At the ML-DFT-r2SCAN level, the (11-28) face of hexagonal Lu4SiB4S (P-6m2, No. 187) shows a surface energy of 1.52 J/m². According to ML-r2SCAN+rVV10, the (0001) face of rhombohedral sulfur (R-3, No. 148) has a surface energy of 0.12 J/m². At the ML-r2SCAN+rVV10 level, the (201) surface of Na5Bi4 (C2/m) shows a surface energy of 0.37 J/m². At the ML-DFT-r2SCAN level, the (001) face of triclinic K3TiO4 (potassium titanium oxide) (P-1, No. 2) shows a surface energy of 0.36 J/m². At the ML-DFT-r2SCAN level, the (010) face of orthorhombic ZrBi2 intermetallic (Pnma, No. 62) shows a surface energy of 0.69 J/m². At the ML-r2SCAN+rVV10 level, the (013) surface of SrCa2F6 (Amm2) shows a surface energy of 0.72 J/m². According to ML-DFT-r2SCAN, the (110) face of tetragonal ScZrFeCo intermetallic (P4mm, No. 99) has a surface energy of 1.89 J/m². At the ML-DFT-r2SCAN level, the (100) face of monoclinic Ba8CuN2 (barium copper nitride) (C2/m, No. 12) shows a surface energy of 0.22 J/m². According to ML-DFT-PBEsol, the (100) face of tetragonal ordered Hf0.75Ti0.25N (I4/mmm, No. 139) has a surface energy of 1.68 J/m². According to ML-DFT-r2SCAN, the (321) surface of Y12Ni6Sn (Im-3) has a surface energy of 1.20 J/m². At the ML-r2SCAN+rVV10 level, the (110) face of tetragonal Be2SnSiSb4 (I-4, No. 82) shows a surface energy of 0.90 J/m². According to ML-DFT-r2SCAN, the (110) surface of HfP2Se6 (Fdd2) has a surface energy of 0.19 J/m². At the ML-r2SCAN+rVV10 level, the (001) face of monoclinic YBiSe3 (yttrium bismuth selenide) (Cm, No. 8) shows a surface energy of 0.21 J/m². At the ML-r2SCAN+rVV10 level, the (010) face of orthorhombic Zn2InAl3Se8 (zinc indium aluminum selenide) (Amm2, No. 38) shows a surface energy of 0.51 J/m². According to ML-DFT-r2SCAN, the (100) face of monoclinic yttrium carbodiimide (C2/m, No. 12) has a surface energy of 0.55 J/m². At the ML-DFT-PBEsol level, the (100) face of cubic rhodium diselenide (Pa-3, No. 205) shows a surface energy of 0.54 J/m². According to ML-DFT-r2SCAN, the (001) face of monoclinic La4PdSn intermetallic (P2_1/m, No. 11) has a surface energy of 0.81 J/m². According to ML-DFT-r2SCAN, the (210) surface of MoSe (P213) has a surface energy of 0.58 J/m². At the ML-DFT-r2SCAN level, the (112) face of tetragonal BaSr2LaPt intermetallic (P4/mmm, No. 123) shows a surface energy of 0.50 J/m². At the ML-DFT-r2SCAN level, the (11-21) surface of ZrTa6Sn6 (P6/mmm) shows a surface energy of 1.60 J/m². At the ML-DFT-PBEsol level, the (114) face of tetragonal TcNbAl intermetallic (I4/mmm, No. 139) shows a surface energy of 2.57 J/m². According to ML-r2SCAN+rVV10, the (110) face of cubic BaMg3Pd intermetallic (Pm-3m, No. 221) has a surface energy of 0.80 J/m². At the ML-DFT-PBEsol level, the (10-11) face of hexagonal CaPdBi intermetallic (P6_3/mmc, No. 194) shows a surface energy of 0.71 J/m². At the ML-DFT-r2SCAN level, the (111) face of cubic Zn2Ga6NiSb10 (zinc gallium nickel antimonide) (F-43m, No. 216) shows a surface energy of 0.59 J/m². According to ML-DFT-r2SCAN, the (111) surface of WTc (Pm-3m) has a surface energy of 3.25 J/m². According to ML-DFT-r2SCAN, the (102) face of monoclinic BaPbMn2Ga2O8 (P2_1, No. 4) has a surface energy of 0.84 J/m². At the ML-DFT-r2SCAN level, the (112) face of tetragonal Ta3Cr intermetallic (P4/mmm, No. 123) shows a surface energy of 2.80 J/m². At the ML-DFT-r2SCAN level, the (100) face of tetragonal Tl2Li2HfO4 (thallium lithium hafnium oxide) (P4_2/mcm, No. 132) shows a surface energy of 0.32 J/m². At the ML-DFT-r2SCAN level, the (141) face of orthorhombic K3AlAs2 (potassium aluminum arsenide) (Ibam, No. 72) shows a surface energy of 0.29 J/m². At the ML-DFT-PBEsol level, the (321) surface of Nb6KSb (Pm-3) shows a surface energy of 1.51 J/m². According to ML-DFT-r2SCAN, the (211) face of tetragonal Fe2PtCu intermetallic (P4mm, No. 99) has a surface energy of 2.06 J/m². At the ML-DFT-r2SCAN level, the (111) face of orthorhombic BaSc2F8 (barium scandium fluoride) (Cmc2_1, No. 36) shows a surface energy of 0.51 J/m².